Formula  Space group  Case  Theory  Remark  Result
ordered Zr0.75Ti0.25C  Cmmm  -  ML-r2SCAN  -  heat of formation -0.93 eV per atom
CeMgPa2O8  I-4m2  Gd incorporated on the Ce sublattice (GdCe)  ML-HSE06  further charges may be stable; 4f levels left out  E(0/-) - E_VBM 0.56 eV
cubic AlP (110)/orthorhombic LaFeO3 (110) heterojunction  -  -  ML-r2SCAN+rVV10 with HSE06 band edges  -  valence band discontinuity ΔEv (positive if higher in AlP) 1.70 eV
interface of YxBi1−xScO3 (x = 0.5) with BiGaO3 grown on KTaO3(001)  -  -  an ML model of a dielectric-dependent hybrid + SOC  this method failed a lab check  valence band discontinuity ΔEv (positive if higher in Y0.5Bi0.5ScO3) -0.05 eV